Machine-learning estimates, not calculations

We ran estimated r2SCAN+rVV10 on TiSi₂ (111) (C54 structure) covered by TiAl (101) (remark: this method has passed no lab check, and failed one on pairs that react) and found that its work of separation is 3 J/m^2. We ran estimated r2SCAN+rVV10 on Pt (100) grown on Ti₂N (111) and found that its work of separation is 5.91 J/m^2. We ran estimated r2SCAN+rVV10 on P63/mmc NbSe2(0001) on Fm-3m TbN(100) (remark: this method failed a lab check: work of separation) and found that its work of separation is 0.97 J/m^2. We ran estimated r2SCAN+rVV10 on WC (112̄0) grown on Ba₃SiO₅ (110) (remark: this method failed a lab check: work of separation) and found that its work of separation is 1.98 J/m^2. We ran estimated r2SCAN+rVV10 on SrAg₅ (112̄1) grown on TiSe₂ (0001) and found that its work of separation is 1.13 J/m^2. We ran estimated r2SCAN+rVV10 on BaBr₂ (001) grown on SiO₂ (101) [I4̄2d] and found that its work of separation is 1.06 J/m^2. We ran estimated r2SCAN+rVV10 on Fm-3m Tl2PtCl6(110) on Pnma La2TiO5(100) and found that its work of separation is 0.55 J/m^2. When ScRh₃ (100) grown on cubic ZnS (100) is calculated with estimated r2SCAN+rVV10 (remark: this method failed a lab check: work of separation), the work of separation is 2.76 J/m^2. We ran estimated r2SCAN+rVV10 on Cmce KO(110) on F-43m GaP(110) and found that its work of separation is 0.68 J/m^2. When Sr (0001) grown on BAs (111)B is calculated with estimated r2SCAN+rVV10 (remark: this method failed a lab check: work of separation), the work of separation is 2.12 J/m^2. When Tl (0001) grown on CoGe (001) is calculated with estimated r2SCAN+rVV10, the work of separation is 1.97 J/m^2. When CoPt (100) grown on Pt₅Se₄ (001) is calculated with estimated r2SCAN+rVV10, the work of separation is 2.41 J/m^2.